Formula & Space group & Method & Result \\
\hline
Ca$_3$Au$_4$Si$_2$ & C2/m & ML-r2SCAN & interband part of Im ε(ω) at a photon energy of 0.5 eV 53 \\
Sr2S3 & I41md & ML-r²SCAN+rVV10 & incompressibility K 45 GPa \\
La3Y3Al11Ru & P4/mmm & ML-r2SCAN & λ$_{dip}$ (reflectance) 530 nm \\
Tl2Te2O5 & P21/c & ML-r2SCAN & m$_e$* along c 0.7 m0 \\